These calculated values have been blurred a little, so none is exact

Al2O3 in R-3c, He in interstitial configuration in the 0 charge state, corundum
functional: approximate HSE06
migration enthalpy (in all three dimensions): 2.55 eV

2H-AlN, C on N's site next to Sc on Al's site
functional: approximate HSE06
binding energy (positive if they attract) (C_N(+3) + Sc_Al(0) → C_N–Sc_Al(+3)): 1.03 eV